Surrogate-model predictions

formula  space group  case  theory  remark  result
TiO2  -  Mo(i)(+6), anatase  estimated r2SCAN  -  activation energy for migration 2.27 eV
LaAlO3  R-3c  Re migration by the interstitial mechanism, rhombohedral, charge +3  estimated r2SCAN  -  kinetic barrier to long-range diffusion 2.05 eV
monoclinic Ga2O3  -  Ti occupying one Ga site and P at a site normally held by O side by side  estimated HSE06  shallow levels aren't counted  location of ε(+2/0) above the valence band edge 2.19 eV
wurtzite AlN  -  extra Co atom between lattice sites with an interstitial H atom as its nearest neighbour  ML-estimated HSE06  -  energy gain upon Co_i(+2) + H_i(+1) → Co_i–H_i(+3) -1.02 eV
zinc-blende ZnS  F-43m  Li at a site normally held by Zn directly beside the Si-on-Zn substitution  ML-HSE06  -  association energy for Li_Zn(-1) + Si_Zn(0) → Li_Zn–Si_Zn(-1) 0.2 eV
3C-SiC  F-43m  complex of a single P atom replacing C and Ga occupying one Si site at nearest-neighbour separation  surrogate HSE06  -  association energy for Ga_Si(-1) + P_C(+1) → Ga_Si–P_C(0) 0.58 eV
zircon-type HfSiO4  -  nearest-neighbor pair of a missing O atom and Mg substituting for Hf  ML-HSE06  -  reaction energy gain for Mg_Hf(-2) + v_O(-2) → Mg_Hf–v_O(-4) -1.6 eV
α-quartz SiO2  P3221  Na on Si's site next to Zr on Si's site  estimated HSE06  shallow levels aren't counted  0/-1 ionization level above the VBM 1.77 eV
c-BN  -  nearest-neighbor pair of a copper atom at an interstitial site and a W_B substitution  ML-estimated HSE06  shallow levels aren't counted  distance of the +4/+3 level below the conduction band 4.88 eV
zinc-blende CdTe  -  +1 state of Mn atom at an interstitial site  ML-estimated r2SCAN  -  long-range migration barrier 0.43 eV
θ-Al2O3  C2/m  As_Al substitutional defect adjacent to Si substituting for O  estimated HSE06  -  complex binding energy, As_Al(0) + Si_O(-2) → As_Al–Si_O(-2) 2.01 eV
C  Fd-3m  Be_C-K_i pair  ML-HSE06  -  reaction energy gain for Be_C(-2) + K_i(+1) → Be_C–K_i(-1) 3.01 eV
zinc-blende InP  -  Sc_In substitutional defect paired with one Mn atom in an interstitial position at nearest-neighbour distance  estimated HSE06  shallow levels aren't counted  transition level below conduction band (+2/+1) 0.86 eV
cubic Sc2O3  Ia-3  nearest-neighbour configuration of a single Y atom replacing Sc and a vacancy left by a missing O atom  surrogate HSE06  -  binding energy of the complex formed via Y_Sc(0) + v_O(+2) → Y_Sc–v_O(+2) 0.07 eV
monoclinic HfO2  -  vanadium interstitial migration, q=+3  surrogate DFT-HSE06  -  migration barrier 2.59 eV
SrTiO3  I4/mcm  +3 state of Cu_i, tetragonal  ML-predicted r2SCAN  -  rate-limiting migration barrier 1.73 eV
hexagonal La2O3  -  single La interstitial paired with one W atom in place of a host La atom at nearest-neighbour distance  ML-HSE06  -  binding energy of the complex formed via W_La(-1) + La_i(+1) → W_La–La_i(0) 2.39 eV
ZrO2  -  interstitial Co atoms [+2], monoclinic  ML-predicted r2SCAN  -  migration barrier 3.15 eV
Si2N2O  Cmc21  Mg_Si-P_Si complex  estimated HSE06  shallow levels aren't counted  0/-1 thermodynamic level (from VBM) 1.45 eV
CuAu-I ordered InGaAs2  P-4m2  complex of a Mg_In substitution and substitutional zirconium on the indium sublattice, an ordered alloy  ML-estimated HSE06  -  binding energy (positive if they attract) (Mg_In(-1) + Zr_In(+1) → Mg_In–Zr_In(0)) 0.25 eV
Ge-I  -  substitutional O on the Ge site and N substituting for Ge on neighbouring sites  surrogate HSE06  -  association energy for N_Ge(-1) + O_Ge(0) → N_Ge–O_Ge(-1) 1.88 eV
bulk 2H-WS2  -  P_S-Ti_W pair  ML-estimated HSE06  -  pair binding energy at total charge -3 -1.33 eV
zinc-blende GaP  -  interstitial Be and a single F atom replacing P side by side  ML-predicted HSE06  -  complex binding energy with E_F at mid-gap 1.57 eV
rock-salt MgO  -  Ca on Mg's site next to interstitial Mn  ML-HSE06  -  binding energy at E_F = the valence band's top -0.07 eV
Hf0.5Zr0.5O2 in hafnia's polar orthorhombic form, with Hf and Zr in alternate (001) planes  -  nearest-neighbor pair of a P_Hf substitution and substitutional Al on the Zr sublattice  ML-estimated HSE06  -  binding energy with the Fermi level at the conduction band's bottom 0.02 eV
SiGe, ordered as zinc blende (the real alloy is random)  -  interstitial C beside a vacancy on the Si site  estimated HSE06  shallow levels aren't counted  position of the 0/-1 level above the VBM 0.57 eV
litharge-type SnO  -  Zr_Sn-Cl_i complex  estimated HSE06  shallow levels aren't counted  charge transition level (+1/-1) below the conduction band minimum 0.14 eV
wurtzite BeO  -  single F atom replacing O paired with In substituting for Be at nearest-neighbour distance  estimated HSE06  -  fixed-charge binding energy (q = +2) -0.79 eV
silicon  -  Ag substituting for Si with Bi at a site normally held by Si as its nearest neighbour  ML-HSE06  -  energy lowering upon pairing, Ag_Si(-1) + Bi_Si(0) → Ag_Si–Bi_Si(-1) 1.21 eV
bixbyite In2O3  -  extra O atom between lattice sites and substitutional S on the O site side by side  ML-HSE06  -  pair binding energy for a Fermi level at mid-gap 1.98 eV
wurtzite GaN  -  one Zn atom in place of a host Ga atom as a nearest neighbour of substitutional Ge on the Ga site  ML-HSE06  -  pair binding energy for a Fermi level at the conduction band's bottom 0.52 eV
β-Si3N4  -  nearest-neighbor pair of substitutional S on the N sublattice and a Na atom occupying a Si site  ML-HSE06  shallow levels aren't counted  -1/-2 thermodynamic level (from VBM) 2.11 eV